Estimated by a model fitted to DFT

According to ML-HSE06, the first-neighbour pair formed by the Zr vacancy and a vacancy on the Zr sublattice in monoclinic ZrO2 (remark: shallow levels aren't counted) has a -1/-2 charge-state transition energy above the VBM of 1.79 eV.